# Neural-network predictions for real and hypothetical materials (not simulated directly)

| Crystal | Space group | Theory | Formation energy per atom [eV atom⁻¹] |
|---|---|---|---|
| orthorhombic Al$_{12}$Ni$_{10}$SbAu | Pmmm, no. 47 | ML-r2SCAN | -0.5 |